Surrogate-model predictions for possibly hypothetical materials

We ran ML-r2SCAN+rVV10 on germanium silicon zinc oxide glass (Ge<sub>0.48</sub>Si<sub>0.28</sub>Zn<sub>0.24</sub>O<sub>1.76</sub>) (remark: a learned potential made the glass) and found that its formation energy is -2.06 eV/atom.
We ran ML-r2SCAN+rVV10 on a VSe<sub>2</sub> contact to 1L phosphorene and found that its unrelaxed work of separation is 0.32 J/m².